Neural-network predictions for materials that may not exist (not first-principles results).

compound; space group; method; electron band mass [m_e]
monoclinic C10H8BrNO3; C2/c, monoclinic; ML-r2SCAN+rVV10; 6
monoclinic Cu2NbO4F; P2_1/c, monoclinic; ML-r2SCAN+U; 7